Surrogate-model predictions

Q: What does estimated r²SCAN+rVV10 give for cubic LuS (100) on top of cubic Na₂Se (110) (remark: this method failed a lab check: work of separation)?
A: The work of separation is 0.5 J/m².

Q: What does estimated r²SCAN+rVV10 give for double perovskite Ca₃WO₆ (001) on top of tetragonal CuGaSe₂ (110)?
A: The work of separation is 1 J/m².

Q: What does estimated r²SCAN+rVV10 give for Fddd SrN6(011) on I4/mmm XeF2(101)?
A: The work of separation is 0.3 J/m².

Q: What does estimated r²SCAN+rVV10 give for P4/mmm FeNi(001) on Fm-3m Xe(110) (remark: this method failed a lab check: work of separation)?
A: The work of separation is 0 J/m².